Values estimated by a neural network for possibly hypothetical materials (not simulated directly).

Calculations on TiRe on β-Ga2O3(001) with ML-r²SCAN yield a γ<sub>int</sub> of -0.92 J m⁻².
With an ML model of a learned potential, we obtain for a-Ga<sub>48</sub>Ge<sub>8</sub>Si<sub>6</sub>Sb<sub>34</sub>Se<sub>4</sub> (at.%) a mass density (ρ) of 5.12 g/cc.
With ML-r²SCAN, we obtain for W<sub>9</sub>Co<sub>10</sub>Ta<sub>9</sub>Mg<sub>2</sub> (Cmcm) a ΔE<sub>f</sub> of -0.08 eV per atom.
With ML-r²SCAN, we obtain for ZrBaN<sub>2</sub> (P4/nmm) a direction-averaged coefficient of linear thermal expansion (CLTE) at 300 K of 7.8 ppm/°C.
Calculations on IrTi<sub>2</sub>S<sub>6</sub> (C2/m) with ML-r2SCAN+rVV10 yield a ΔE<sub>f</sub> of -1.11 eV per atom.
Calculations on a Ge/AlAsSb (Sb fraction 0.6875) heterostructure, pseudomorphic on GaAs(110) with ML-HSE06+SOC (remark: this method failed a lab check) yield a CBM of AlAs<sub>0.3125</sub>Sb<sub>0.6875</sub> relative to Ge of -0.27 eV.
With ML-r²SCAN, we obtain for Bi2(SeO4)(TeO3)2 (C2/c) an ε<sub>s</sub> of 17.0.
Calculations on the (100) HfSrF<sub>6</sub> surface (Cmme) with ML-r²SCAN yield an IP of 9.37 eV.
Calculations on HfCs<sub>4</sub>S<sub>4</sub> (I-42m) with ML-r2SCAN+rVV10 yield a direction-averaged phonon thermal conductivity of the isotopically pure crystal at 300 K from the Boltzmann transport equation with r2SCAN of 0.43 W/m·K.
With ML-r2SCAN with HSE06 band edges, we obtain for YIn<sub>3</sub> deposited on AlP (001) (remark: this method failed a lab check) a Schottky barrier to the conduction band of 0.34 eV.
With ML-HSE06 with spin-orbit coupling where it matters, over all directions, we obtain for GaPt<sub>2</sub>Zr<sub>2</sub>Sb (I-42d) a conduction-band effective mass of 0.86 mₑ.
Calculations on a LaYO<sub>3</sub>/BaZr<sub>0.75</sub>Hf<sub>0.25</sub>O<sub>3</sub> heterostructure, pseudomorphic on PbTiO<sub>3</sub>(001) with an ML model of a dielectric-dependent hybrid+SOC (remark: this method failed a lab check) yield a VBM of LaYO<sub>3</sub> relative to BaZr<sub>0.75</sub>Hf<sub>0.25</sub>O<sub>3</sub> of 0.41 eV.
With ML-r²SCAN, we obtain for AlBO<sub>3</sub> (P2<sub>1</sub>/c) a shear modulus μ of 138 GPa.
Calculations on IrVTe4 (Cm) with ML-r2SCAN+rVV10 yield an ω<sub>p</sub> of 1.65 eV.
Calculations on PdCuSbSe<sub>3</sub> (P2<sub>1</sub>2<sub>1</sub>2<sub>1</sub>) (temp. 300 K) with ML-r²SCAN yield a κ<sub>lat</sub> without phonon-isotope scattering of 1.92 W/m·K.
Calculations on the (11-20) Sr<sub>3</sub>CP<sub>3</sub> surface (P6<sub>3</sub>/m) with ML-r²SCAN yield an IP of 2.85 eV.